Output of a DFT surrogate for real and hypothetical materials (not simulated directly):

We ran ML-r2SCAN+rVV10 with HSE06 band edges on N replacing S in gallium sulfide GaS (P63/mmc) (remark: further charges may be stable) and found that its trap level E_t − E_v (-/0) is 0.58 eV.

We ran ML-r2SCAN on B and Ir on each other's sites in ZnIr2B2 (Fddd) (charge: 0) and found that its site-exchange energy for two neighboring atoms is 3.09 eV.

When Ge3TeSe2S3 (P-1) (temperature: 300) is calculated with ML-r2SCAN+rVV10, the direction-averaged phonon thermal conductivity of the isotopically pure crystal at room temperature from the Boltzmann transport equation with r2SCAN is 1.56 W/m·K.

We ran ML-r2SCAN+rVV10 on C12H8Cl3NO2S (P-1) and found that its formation enthalpy is -0.14 eV per atom.

When vanadium replacing Y in yttrium tungsten nitride YWN3 (C2/c) is calculated with ML-HSE06 (remark: further charges may be stable), the trap level E_t − E_v (-/0) is 2.57 eV.

We ran ML-HSE06 + spin-orbit coupling on the Al0.8125In0.1875Sb/Cd0.8125Hg0.1875Se heterojunction grown on GaSb(110) (remark: this method failed a lab check) and found that its band offset VBM(first layer) − VBM(second layer) is 1.15 eV.

We ran ML-r2SCAN+rVV10 on hexagonal manganese bismuth (10-10)/α-Mg3Sb2(10-11) (remark: this method failed a lab check) and found that its work of separation per unit area is 0.55 J m⁻².

We ran ML-r2SCAN on a (010) slab of thallium copper tantalum sulfide TlCu2TaS4 (Ama2) and found that its ionization energy is 5.18 eV.